Estimated by a model fitted to DFT

{"formula": "Cmcm HfSi2(010) on Pm-3n Nb3Ge(100)", "xc": "surrogate r²SCAN+rVV10", "work of separation [J/m²]": 4.27}
{"formula": "Ir(001) on NiSi2(110)", "xc": "surrogate r²SCAN+rVV10", "remark": "this method has passed no lab check, and failed one on pairs that react", "work of separation [J/m²]": 4.86}
{"formula": "tetragonal MgH2(110) on top of tetragonal K2PtCl4(100)", "xc": "surrogate r²SCAN+rVV10", "work of separation [J/m²]": 0.13}
{"formula": "tetragonal CsAgO(110) on top of rhombohedral CuAlO2(01-12)", "xc": "surrogate r²SCAN+rVV10", "work of separation [J/m²]": 0.46}